These calculated values have been blurred a little, so none is exact.

For the binding energy Eb (energy released on pairing) for neutral defects of the Hf-O pair (Hf(Si)–O(i)) in alpha-quartz SiO2, approximate HSE yields about 0.38 eV.
The entry for interstitial Co in Si records the approximate r²SCAN (0/+1) CTL above the VBM as about 0.41 eV.
Applied to As on Si's site next to a vacancy of C in 4H-SiC (P63mc), approximate r²SCAN gives the binding energy Eb (energy released on pairing) for As(Si)[+1] + V(C)[-1] ⇌ (As(Si)-V(C))[0] as 2.2 eV.
For a system consisting of monolayer MoxW1−xSe2 (x = 0.5) stacked on monolayer MgAl2Se4, the approximate r2SCAN+rVV10 with HSE06 band edges conduction band offset Ec(Mo0.5W0.5Se2) − Ec(MgAl2Se4) is about 0.01 eV.
[approximate r2SCAN+rVV10 with HSE06 band edges] The valence band offset Ev(MoSe2) − Ev(ZrSeS) for monolayer ZrSeS stacked on monolayer MoSe2 (remark: this method failed a lab check: barrier for holes) is about 0.66 eV.
In this work, the E_seg (relative to bulk GaAs) for Sc in place of Al or Ga at the interface of Al0.25Ga0.75As on GaAs(001) (1.56×10¹⁴ per cm²) at the approximate r²SCAN level is about -0.06 eV.
For a system consisting of the O-O pair (O(i)–O(i)) in cubic Y2O3, the approximate HSE (-2/0) CTL above the VBM is about 1.80 eV.
Within approximate HSE, the E_seg (relative to bulk In0.5Al0.5As) for iron incorporated on aluminum, gallium or indium sites at the interface between In0.5Al0.5As and the In0.5Ga0.5As(001) substrate (1.44×10¹⁴ cm⁻²) comes to about 0.0 eV.
Result for the bromine interstitial defect at the interface formed by Si0.5Ge0.5 on the (111) face of silicon (1.95×10¹⁴ cm⁻²) (remark: another sort of site lies lower; the alloy is an ordered stand-in), approximate HSE level, impurity energy at the interface relative to the Si interior: about -0.26 eV.
Result for Ru on ZnTe(110) (remark: this method failed a lab check: a barrier's change between two contacts on one III–V crystal; this method failed a lab check: a barrier's change between two nitrides or other such compounds on Si or Ge), approximate r2SCAN with HSE06 band edges level, ΦBn: about 1.3 eV.
Turning to the Ga-S pair (Ga(As)–S(As)) in GaAs, the approximate HSE binding energy Eb (energy released on pairing) for neutral defects amounts to 0.89 eV.
The approximate HSE functional places the ΔEm for 3D migration for migration of the Mn interstitial in AlAs (+2 charge state, unpaired electrons: 5) at about 1.29 eV.
For reference, the approximate r²SCAN segregation energy at the most favourable site for B in Ir at 650 K is about -1.8 eV.
We consider a film of Mg2Sn(110) on MgB7(010), for which the approximate r2SCAN+rVV10 with HSE06 band edges valence band offset Ev(Mg2Sn) − Ev(MgB7) is about 1.1 eV.
